README: all listed values are machine-learned estimates of what the stated method would give and should not be cited as calculations or measurements. Some random noise has been added.

The relaxed work of separation (impurity left on the energetically preferred surface) obtained with surrogate r2SCAN meta-GGA for the tin(100)/tantalum nitride (10-11) (ε-TaN structure) stack with an amount of C equivalent to 3/4 ML between the layers (remark: not checked against measurements) is 0.1 J/m².
For a system consisting of a nitrogen dopant on a silicon site next to a silicon vacancy in zinc-blende Si₀.₅Ge₀.₅ (ordered alloy), the surrogate HSE06 hybrid DFT pairing energy (neutral defects, positive means attraction) is about 1.23 eV.
We consider the S-on-Ge substitution at the interface between yttrium monosilicide and germanium(110) (remark: an idealized interface), for which the surrogate r2SCAN meta-GGA solute segregation energy (energy with the dopant at its preferred interface site less that with it in the semiconductor) is -3.5 eV.
The surrogate HSE06 hybrid DFT data give the binding energy of the complex for neutral defects (positive means attraction) for an Ag interstitial defect paired with a P-on-As substitution in zincblende BAs as 0.3 eV.
The relaxed work of adhesion obtained with surrogate r2SCAN+rVV10 for silver(111) on tantalum(V) nitride (011) (pseudobrookite type) with an amount of H equivalent to 0.53 ML between them (remark: this method failed its lab check) is about 0.6 J/m².
The entry for a Zr–Sb defect pair (Zr_Ge–Sb_Ge) in zinc blende SiGe (F-43m, #216, modeled as an ordered alloy) records the surrogate HSE06 hybrid DFT binding energy (positive if they attract) (between neutral defects) as 0.7 eV.
In this work, the binding energy E_b (energy cost of separating the pair) for neutral defects for Nb on Si's site next to Se on Ge's site in zinc-blende SiGe (F-43m, an ordered alloy) at the surrogate HSE06 hybrid DFT level is 1.7 eV.
[surrogate r2SCAN meta-GGA] The segregation energy (energy change on moving the dopant from inside the semiconductor to its most stable interface site) for the CaAl<sub>2</sub>/silicon(111) interface with an interstitial Cr atom (remark: an idealized interface) is -0.9 eV.
With the surrogate r2SCAN+rVV10 functional, the relaxed separation work (lower of the values for leaving the impurity on the film or on the substrate) for magnesium(0001) on lithium fluoride (110) (rock salt type) with 1.2e15 atoms/cm² of Si where the two meet (remark: this method failed a lab check: a work of adhesion's change between two substrates) works out to 0.48 J/m².
With surrogate HSE06 hybrid DFT, the binding energy (positive if they attract) (between neutral defects) for Bi on Si's site next to Cd on Si's site in zinc-blende SiGe (F-43m, an ordered alloy) is 1.1 eV.
With the surrogate r2SCAN+rVV10 functional, the work of adhesion (energy per area to part the interface into relaxed surfaces, leaving the impurity where the energy is lower) for gold(111) bonded to Mo-terminated trimolybdenum silicide (001) (A15 type) with S at 7.0 atoms per nm² in between (remark: this method has passed no lab check, and failed one on pairs that react) works out to 0.55 J/m².
